| Crystal | Space group | System | Functional | Remark | Result |
|---|---|---|---|---|---|
| Hf2PtAl2 intermetallic | P4/mbm | - | ML-DFT (r2SCAN) | - | estimated band gap 0.00 eV |
| BiSbTe3(210) surface | P2/m | from the bulk band edges | ML-DFT (r2SCAN) | - | ionization energy 4.77 eV |
| cubic Cs2PbCl6 (100) on a tetragonal InGaAs2 (100) [zincblende (110)] substrate | - | - | ML-r2SCAN+rVV10 | this method failed a lab check | work of separation 0.22 J/m² |
| Fm-3m Be2C(111) on Pnma SrZrO3(010) | - | - | ML-r2SCAN+rVV10 | this method failed a lab check | work of separation 1.78 J/m² |
| GaAs/Si0.3125Ge0.6875 on a (001) GaAs substrate | - | - | ML-HSE06 + spin-orbit coupling | this method failed a lab check | hole barrier from the first layer into the second -0.33 eV |
| scandium technetium oxide Sc3TcO8 | C2 | - | ML-DFT (r2SCAN) | - | bulk modulus 152 GPa |
| InBi/F-terminated diamond (001) metal-semiconductor junction | - | - | ML-DFT (r2SCAN) | - | interface energy -3.50 J/m² |
| Hg27AsO26(311) surface | F-43m | - | ML-DFT (r2SCAN) | - | surface energy 0.39 J/m2 |
| Th3O2S3 | I4/mmm | - | ML-DFT (PBEsol) | - | energy of formation -2.74 eV/atom |
| Pb5SeS4 | I4/mmm | - | ML-hybrid DFT (HSE06) | - | estimated band gap 0.78 eV |
| strontium gold sulfide SrAu2S2 | I41/amd | Li incorporated on the Sr sublattice (Li_{Sr}) | ML-hybrid DFT (HSE06) | further charges may be stable | transition level above valence band (0/-1) 0.01 eV |
| Ba7Nb(BS3)6(3-2-12) surface | R-3 | from the bulk band edges | ML-DFT (r2SCAN) | - | ionization energy 4.46 eV |
| a-Co82Ba18 | - | - | ML-DFT (r2SCAN) | a learned potential made the glass | formation energy 0.14 eV/atom |
| β-Al0.5Ga1.5O3/β-Al0.5In0.25Ga1.25O3 on a (−201) β-Al0.75Ga1.25O3 substrate | - | - | an ML model of a dielectric-dependent hybrid + spin-orbit coupling | this method failed a lab check | hole barrier from the first layer into the second -0.24 eV |
| CaZn2Al intermetallic | P4/mmm | (111) face | ML-DFT (r2SCAN) | - | surface energy 0.73 J/m2 |
| a-Sr45In27Ag28 | - | - | ML-r2SCAN+rVV10 | a learned potential made the glass | Young's modulus 28.7 GPa |